Formula, Symmetry, Theory, K0 [GPa]
CsSiAsSe, P63mc, ML-r2SCAN, 25.4